Estimates for ideal, clean interfaces

* orthorhombic Pt2Ge3(100) on orthorhombic Cu2MgSiSe4(110): ML-estimated r²SCAN+rVV10 (remark: this method failed a lab check: work of separation) work of separation W_sep 1 J/m2
* Cu(001) on B-ended AlB2(0001) (aluminium diboride structure): ML-estimated r²SCAN+rVV10 (remark: this method has passed no lab check, and failed one on pairs that react) work of separation W_sep 3.3 J/m2
* Pm-3m LaSn3(100) on P42/n Nb3Si(100): ML-estimated r²SCAN+rVV10 work of separation W_sep 2.5 J/m2
* orthorhombic MoO3(100) on orthorhombic InPO4(011): ML-estimated r²SCAN+rVV10 work of separation W_sep 0.2 J/m2
* cubic HgF2(110) on rhombohedral BiAlO3(11-20): ML-estimated r²SCAN+rVV10 work of separation W_sep 1.9 J/m2
* cubic Nb3Sn(110) on tetragonal Ir3Si(110): ML-estimated r²SCAN+rVV10 work of separation W_sep 6.4 J/m2
* cubic V3Ge(100) on cubic Ag(111): ML-estimated r²SCAN+rVV10 work of separation W_sep 2.3 J/m2
* tetragonal Y2BiO2(101) on cubic LaMg3(100): ML-estimated r²SCAN+rVV10 work of separation W_sep 1.7 J/m2
* Pm-3n Nb3Au(110) on Fm-3m Ag(110): ML-estimated r²SCAN+rVV10 work of separation W_sep 3.1 J/m2
* Ni(001)/Y2O3(110) stack: ML-estimated r²SCAN+rVV10 (remark: this method failed a lab check: a work of adhesion's change between two substrates) work of separation W_sep 1.7 J/m2
* tetragonal Sn(101) on hexagonal CdSe(10-10): ML-estimated r²SCAN+rVV10 (remark: this method failed a lab check: work of separation) work of separation W_sep 0.6 J/m2
* hexagonal NiAs(10-11) on rhombohedral NaLuS2(0001): ML-estimated r²SCAN+rVV10 (remark: this method failed a lab check: work of separation) work of separation W_sep 0.7 J/m2
* cubic GaSb(110) on orthorhombic BeO2H2(001): ML-estimated r²SCAN+rVV10 work of separation W_sep 0.5 J/m2
* cubic LaZn(110) on cubic Cu(111): ML-estimated r²SCAN+rVV10 work of separation W_sep 2.6 J/m2
* orthorhombic Zr3AlN(021) on cubic PtAl(100): ML-estimated r²SCAN+rVV10 work of separation W_sep 3.5 J/m2
* orthorhombic TiGe2(010) on hexagonal MgMoN2(0001): ML-estimated r²SCAN+rVV10 (remark: this method failed a lab check: work of separation) work of separation W_sep 1.7 J/m2